Surrogate-model predictions for real and hypothetical materials (not simulated directly)

At the ML-HSE06+SOC level, the interface of Al0.9375In0.0625As with Ga0.75In0.25P, pseudomorphic on GaAs0.1875P0.8125(001) (remark: this method failed a lab check) shows a VBO (In0.0625Al0.9375As − In0.25Ga0.75P) of 0.09 eV.

According to ML-HSE06+SOC, the interface of Al0.125In0.875P with Ga0.25In0.75As, pseudomorphic on Al0.25Ga0.75Sb(001) (remark: this method failed a lab check) has a VBO (In0.875Al0.125P − In0.75Ga0.25As) of -0.32 eV.

According to ML-HSE06+SOC, In0.125Al0.1875Ga0.6875Sb/AlAs0.375Sb0.625 on GaSb(001) (remark: this method failed a lab check) has a VBO (In0.125Al0.1875Ga0.6875Sb − AlAs0.375Sb0.625) of 0.53 eV.

At the ML-HSE06+SOC level, the interface of Sn0.125Ge0.875 with Ge0.8125Si0.1875, pseudomorphic on Si0.25Ge0.75(001) (remark: this method failed a lab check) shows a VBO (Ge0.875Sn0.125 − Si0.1875Ge0.8125) of 0.46 eV.

At the ML-HSE06+SOC level, the interface of Ga0.0625In0.9375As with In0.0625Al0.9375As0.25Sb0.75, pseudomorphic on InAs(110) (remark: this method failed a lab check) shows a VBO (In0.9375Ga0.0625As − In0.0625Al0.9375As0.25Sb0.75) of -0.14 eV.

According to ML-HSE06+SOC, the interface of GaP0.3125As0.6875 with ZnTe0.1875Se0.8125, pseudomorphic on Ge(110) (remark: this method failed a lab check) has a VBO (GaAs0.6875P0.3125 − ZnSe0.8125Te0.1875) of 0.48 eV.

At the ML-HSE06+SOC level, the interface of In0.0625Al0.9375As0.5P0.5 with Ga0.6875In0.3125P, pseudomorphic on AlP(001) (remark: this method failed a lab check) shows a VBO (In0.0625Al0.9375As0.5P0.5 − In0.3125Ga0.6875P) of -0.26 eV.

According to ML-HSE06+SOC, the interface of Al0.9375In0.0625As with Sn0.0625Si0.9375, pseudomorphic on InAs(110) (remark: this method failed a lab check) has a VBO (In0.0625Al0.9375As − Si0.9375Sn0.0625) of -0.52 eV.